| Compound | Space group | Theory | Result |
|---|---|---|---|
| SiSb | P21/c | ML-r²SCAN+rVV10 | energy spacing of the two uppermost valence bands 0.08 eV |
| Ti2PtIn3 | Cmmm, no. 65 | ML-r2SCAN | cohesive energy 4.1 eV/atom |
| Co3Te3Ir2F13 | Cmcm, no. 63 | ML-r²SCAN and r²SCAN+rVV10 | highest polar LO phonon frequency 570 1/cm |
| TlTmSe2 | R-3m | ML-r²SCAN+rVV10 and r²SCAN | IR intensity of the most intense mode 637 km/mol |